Learned estimates of DFT results for possibly hypothetical materials

Compound & Method & Result \\
\hline
rhombohedral ZnPdF6(01-12) on top of hexagonal InGaO3(0001) & ML-r²SCAN+rVV10 with HSE06 band edges & valence band offset Ev(ZnPdF6) − Ev(InGaO3) -1.9 eV \\
orthorhombic Ca2Si(001) on top of trigonal BaMg2Bi2(0001) & ML-r²SCAN+rVV10 with HSE06 band edges & valence band offset Ev(Ca2Si) − Ev(BaMg2Bi2) 0.2 eV \\
Fm-3m SrS(100) on I4/mmm Ba4Sb2O(001) & ML-r²SCAN+rVV10 with HSE06 band edges & valence band offset Ev(SrS) − Ev(Ba4Sb2O) -2.0 eV \\
tetragonal BaHfN2(001) on top of cubic CuI(110), coincidence cell 2 & ML-r²SCAN+rVV10 with HSE06 band edges & valence band offset Ev(BaHfN2) − Ev(CuI) 1.6 eV \\
rhombohedral BaGeF6(11-20) on top of tetragonal Ba2ZrO4(001) & ML-r²SCAN+rVV10 with HSE06 band edges & valence band offset Ev(BaGeF6) − Ev(Ba2ZrO4) -4.7 eV \\
tetragonal MgAs4(101) on top of cubic SrZrO3(100) & ML-r²SCAN+rVV10 with HSE06 band edges & valence band offset Ev(MgAs4) − Ev(SrZrO3) 2.4 eV \\
cubic ZnTe(110) on top of cubic BeSe(110) & ML-r²SCAN+rVV10 with HSE06 band edges & valence band offset Ev(ZnTe) − Ev(BeSe) 0.9 eV \\
cubic La2O3(110) on top of TiO2(101) (I41/amd), coincidence cell 2 & ML-r²SCAN+rVV10 with HSE06 band edges & valence band offset Ev(La2O3) − Ev(TiO2) 0.6 eV \\
P-3m1 HfS2(0001) on Fm-3m PbSe(111) & ML-r²SCAN+rVV10 with HSE06 band edges & valence band offset Ev(HfS2) − Ev(PbSe) -1.7 eV \\
cubic NaCl(100) on top of orthorhombic K2PtS2(001) & ML-r²SCAN+rVV10 with HSE06 band edges & valence band offset Ev(NaCl) − Ev(K2PtS2) -3.9 eV \\
cubic C(111) on top of rhombohedral InGaZnO4(11-20) & ML-r²SCAN+rVV10 with HSE06 band edges & valence band offset Ev(C) − Ev(InGaZnO4) 1.2 eV \\
monoclinic V2O5(001) on top of cubic BAs(111)B & ML-r²SCAN+rVV10 with HSE06 band edges & valence band offset Ev(V2O5) − Ev(BAs) -2.2 eV \\
monoclinic Nb2O5(100) on top of scheelite-type CaZnF4(112) & ML-r²SCAN+rVV10 with HSE06 band edges & valence band offset Ev(Nb2O5) − Ev(CaZnF4) 1.7 eV \\
monoclinic SrBi2O4(100) on top of β-BeO2H2(001) & ML-r²SCAN+rVV10 with HSE06 band edges & valence band offset Ev(SrBi2O4) − Ev(BeO2H2) 2.2 eV \\
R-3c AlF3(10-14) on P63/mmc MoSe2(0001) & ML-r²SCAN+rVV10 with HSE06 band edges & valence band offset Ev(AlF3) − Ev(MoSe2) -7.2 eV \\
Fm-3m LiF(100) on P4/n BaBr2(001) & ML-r²SCAN+rVV10 with HSE06 band edges & valence band offset Ev(LiF) − Ev(BaBr2) -3.3 eV \\